Estimated by a model fitted to DFT

| compound | symmetry | system | method | result |
|---|---|---|---|---|
| rutile GeO2 | - | nearest-neighbor pair of an extra, interstitial nickel atom and an extra, interstitial hydrogen atom | ML-HSE06 | complex binding energy with E_F at mid-gap -0.29 eV |
| HfZrO4 | Pc | extra, interstitial Na atom beside Sr replacing a Hf atom, an ordered alloy | estimated HSE06 | charge-conserving binding energy for Sr_Hf(-2) + Na_i(+1) → Sr_Hf–Na_i(-1) 0.49 eV |
| tetragonal SrTiO3 | - | nearest-neighbor pair of interstitial H and interstitial C | ML-estimated HSE06 | binding energy (positive if they attract) (C_i(0) + H_i(+1) → C_i–H_i(+1)) 0.43 eV |
| cubic BAs | F-43m | nearest-neighbour configuration of Zn substituting for B and one Sr atom in place of a host B atom | ML-estimated HSE06 | neutral complex dissociation energy 1.14 eV |
| bixbyite In2O3 | Ia-3 | single F atom replacing O next to a single O interstitial | ML-estimated HSE06 | binding energy (positive if they attract) (F_O(+1) + O_i(-2) → F_O–O_i(-1)) 1.88 eV |
| diamond-cubic Ge | - | complex of Te on the Ge site and substitutional Zn on the Ge sublattice | ML-estimated HSE06 | association energy for Te_Ge(+2) + Zn_Ge(-2) → Te_Ge–Zn_Ge(0) 1.45 eV |
| β-Ga2O3 | C2/m | In on Ga's site next to interstitial Li | ML-HSE06 | binding energy for all-neutral constituents 0.03 eV |
| wurtzite GaN | P63mc | Ag on Ga's site next to Ti on Ga's site | estimated HSE06 | neutral-state association energy 2.69 eV |